Estimates for ideal, clean interfaces

ML-predicted r2SCAN+rVV10 gives an orthorhombic Mo2C (010)/trigonal Hf2N2S (01-11) junction (remark: this method failed a lab check: work of separation) an interfacial work of separation of 2.7 J m-2.

ML-predicted r2SCAN+rVV10 gives a film of K (110) on KMgF3 (110) (remark: this method failed a lab check: a work of adhesion's change between two substrates) an interfacial work of separation of 0.4 J m-2.

ML-predicted r2SCAN+rVV10 gives a cubic C (110)/monoclinic Cu2SiS3 (010) junction an interfacial work of separation of 1.8 J m-2.

ML-predicted r2SCAN+rVV10 gives a hexagonal Tb (0001)/orthorhombic Hf3AlN (001) junction an interfacial work of separation of 2.9 J m-2.

ML-predicted r2SCAN+rVV10 predicts that Cmc21 MoP2(010) on P63/mmc Mg(10-10) has an interfacial work of separation of 2.3 J m-2.

ML-predicted r2SCAN+rVV10 predicts that a tetragonal V3B2 (100)/monoclinic SrAl4O7 (100) junction (remark: this method failed a lab check: work of separation) has an interfacial work of separation of 1.8 J m-2.

ML-predicted r2SCAN+rVV10 predicts that a hexagonal Be (10-10)/hexagonal Zr (10-11) junction has an interfacial work of separation of 3.6 J m-2.

ML-predicted r2SCAN+rVV10 gives a monoclinic MoO2 (10-1)/rhombohedral RbLuS2 (10-14) junction (remark: this method failed a lab check: work of separation) an interfacial work of separation of 0.6 J m-2.

ML-predicted r2SCAN+rVV10 gives a trigonal ZrTe2 (0001)/full-Heusler Co2FeGa (100) junction an interfacial work of separation of 1.4 J m-2.

ML-predicted r2SCAN+rVV10 predicts that a B2 TmTl (111)/tetragonal ZrH2 (101) junction has an interfacial work of separation of 1.8 J m-2.

ML-predicted r2SCAN+rVV10 predicts that a hexagonal Ru (0001)/hexagonal Hf (10-10) junction has an interfacial work of separation of 5.1 J m-2.

ML-predicted r2SCAN+rVV10 gives F-43m AlP(110) on Cmcm SnSe(010) an interfacial work of separation of 0.4 J m-2.

ML-predicted r2SCAN+rVV10 predicts that I4/mmm In(110) on C2/m SrBi2O4(100) (remark: this method failed a lab check: work of separation) has an interfacial work of separation of 0.3 J m-2.

ML-predicted r2SCAN+rVV10 predicts that a hexagonal NiSb (10-10)/monoclinic HfZrO4 (10-2) [ferroelectric hafnia (210)] junction (remark: this method failed a lab check: work of separation) has an interfacial work of separation of 0.6 J m-2.

ML-predicted r2SCAN+rVV10 predicts that a cubic LaH2 (111)/trigonal Li2ZrF6 (10-10) junction (remark: this method failed a lab check: work of separation) has an interfacial work of separation of 0.4 J m-2.

ML-predicted r2SCAN+rVV10 predicts that a trigonal Ag2F (10-10)/MgCu2-type NdPt2 (110) junction has an interfacial work of separation of 2.5 J m-2.

ML-predicted r2SCAN+rVV10 predicts that I-42m Cu2CdGeTe4(001) on Fm-3m CaSe(100) has an interfacial work of separation of 0.6 J m-2.

ML-predicted r2SCAN+rVV10 gives a face-centered cubic Pb (100)/triclinic HfZrO4 (001) [baddeleyite (001)] junction (remark: this method failed a lab check: work of separation) an interfacial work of separation of 0.6 J m-2.

ML-predicted r2SCAN+rVV10 gives a tetragonal Mo5Ge3 (110)/B1 NdSb (100) junction an interfacial work of separation of 1.9 J m-2.

ML-predicted r2SCAN+rVV10 predicts that a β-Co (100)/orthorhombic RuAs2 (101) junction (remark: this method failed a lab check: work of separation) has an interfacial work of separation of 2.9 J m-2.

ML-predicted r2SCAN+rVV10 gives a trigonal Sc2C (0001)/tetragonal K2MgH4 (001) junction (remark: this method failed a lab check: work of separation) an interfacial work of separation of 0.4 J m-2.

ML-predicted r2SCAN+rVV10 gives P63/mmc Nb2GaC(0001) on P63/mmc CaIn2P2(0001) (remark: this method failed a lab check: work of separation) an interfacial work of separation of 2.9 J m-2.

ML-predicted r2SCAN+rVV10 predicts that a trigonal La2O2S (01-11)/cubic BaS (100) junction has an interfacial work of separation of 0.5 J m-2.

ML-predicted r2SCAN+rVV10 predicts that a hexagonal FeSn (10-10)/cubic LuPd (100) junction has an interfacial work of separation of 3 J m-2.

ML-predicted r2SCAN+rVV10 predicts that a cubic MgAu (110)/rhombohedral Ga2O3 (10-11) junction (remark: this method failed a lab check: work of separation) has an interfacial work of separation of 1.9 J m-2.

ML-predicted r2SCAN+rVV10 gives a cubic ScPt3 (111)/cubic PrH2 (111) junction an interfacial work of separation of 2.7 J m-2.

ML-predicted r2SCAN+rVV10 gives a body-centered cubic Ta (110)/orthorhombic perovskite NaMgF3 (001) junction (remark: this method failed a lab check: work of separation) an interfacial work of separation of 0.8 J m-2.

ML-predicted r2SCAN+rVV10 predicts that a film of Cu3Au (111) on Sn-terminated Ti2SnC (0001) (remark: this method has passed no lab check, and failed one on pairs that react) has an interfacial work of separation of 2.4 J m-2.

ML-predicted r2SCAN+rVV10 gives a 3C-Ag (110)/tetragonal Ni2B (101) junction an interfacial work of separation of 2.6 J m-2.

ML-predicted r2SCAN+rVV10 predicts that a tetragonal ZrSiS (001)/tetragonal LaCuOS (001) junction (remark: this method failed a lab check: work of separation) has an interfacial work of separation of 0.9 J m-2.

ML-predicted r2SCAN+rVV10 gives a hexagonal Tc (0001)/cubic TiW (111) [bcc (111)] junction an interfacial work of separation of 4.6 J m-2.

ML-predicted r2SCAN+rVV10 predicts that an orthorhombic FeB (001)/cubic BeSe (110) junction (remark: this method failed a lab check: work of separation) has an interfacial work of separation of 0.7 J m-2.